Estimates, from a fitted model

For each compound: ML-estimated formation enthalpy [eV/atom]; ML-estimated coefficient of linear thermal expansion [10⁻⁶/K]
Ba3SrTe4O13 | -2.1, 14.4
LiGa2F6 (P42nm) | -3.0, 17.5
EuGe5 | -0.31, 14.3
iron cobalt sulfide (FeCo2S4) | -0.54, 11.4
indium selenide (In4Se5) | -0.59, 15.8
Al-Cu-W compound Al67Cu2.01W30.99 | -0.16, 9.6
terbium lanthanum tantalum oxide (Tb2La3Ta3O15) | -3.6, 9.0
Cu-Mn compound CuMn3 | -0.02, 17.3
Tb2Ge3O9 | -2.7, 5.3
Y-Be compound YBe13 | -0.18, 8.9
potassium aluminum hydride (K3AlH6) | -0.32, 24.8
Cs2Na3GdEr2Cl14 | -2.5, 26.6
MgCu | -0.10, 23.8
NNaZn | -0.23, 20.0
niobium vanadium germanide (NbV2Ge) | -0.37, 8.5
TlH4NBr4 | -0.52, 35.8